Learned estimates of DFT results for known or invented materials (not first-principles results).

According to ML-r²SCAN+rVV10, the Pt-Bi compound PtBi in P63/mmc has a states at Fermi level of 0.446 per eV per atom.

At the ML-r2SCAN level, neptunium tantalum nitride (NpTa2N4) in Cm shows a density of 12.5 g/cm³.